Estimates, from a fitted model

# ML-estimated band gap [electron volts]; ML-estimated thermal conductivity λ [W/(m K)]; ML-estimated bulk modulus B [gigapascals]
Ti2P2SeO8 is 2.05, 3.02, 39.7
Sr2Ni0.64Zn0.36TeO6 is 3.82, 2.30, 138
RbSb0.5Bi0.5Te2 is 0.40, 0.481, 25.2
Zn0.99Zr0.01O is 3.31, 28.4, 141
Ca3WO4 is 1.95, 4.53, 129
La3.9Pr0.1In5S13 is 1.57, 1.01, 70
SnH22C16Br5.2N2Cl0.8F2 is 2.76, 1.49, 10.4
KSc0.6Ga0.4F4 is 8.64, 2.15, 52